Surrogate-model predictions

HfO2, N_O + V_O complex in charge state -1, polar orthorhombic
functional: ML-HSE06
activation energy for migration: 2.98 eV

3C-SiC, complex of a Cl_C substitution and Ga substituting for Si
functional: estimated HSE06
binding energy when E_F lies at the valence band's top: 1.87 eV

α-Al2O3, C_O-Li_Al complex
functional: estimated HSE06
charge-conserving binding energy for C_O(+2) + Li_Al(-2) → C_O–Li_Al(0): 2.66 eV

silicon, S_Si substitution paired with a Mn atom at an interstitial site
functional: surrogate HSE06
binding energy (positive if they attract) (S_Si(+1) + Mn_i(+1) → S_Si–Mn_i(+2)): 0.78 eV

wurtzite GaN, complex of the K interstitial and the Ga monovacancy at nearest-neighbour separation
functional: estimated HSE06
binding energy at E_F = the valence band's top: 0.58 eV

monoclinic ZrO2, Mn_Zr-Sc_Zr complex
functional: ML-predicted HSE06
binding energy (positive if they attract) (between neutral defects): 0.8 eV

C, interstitial Al atom carrying total charge -1, diamond-cubic
functional: ML-r2SCAN
diffusion barrier: 3.22 eV